Estimates for ideal, clean interfaces

Im-3m Nb(110) on P-3m1 Co2AlSi2(01-11) was studied in ML-r²SCAN+rVV10, where its separation work equals 3.83 J/m2.
Zr2InN(0001)/CuAl2(211) was studied in ML-r²SCAN+rVV10, where its separation work equals 3.67 J/m2.
Ru(0001) on Ti-ended Ti2SC(0001) (211 MAX structure) was studied in ML-r²SCAN+rVV10 (remark: this method has passed no lab check, and failed one on pairs that react), where its ideal work of separation (W_sep) equals 5.33 J/m2.
MoSe2(0001)/PdF4(110) was studied in ML-r²SCAN+rVV10, where its separation work equals 0.61 J/m2.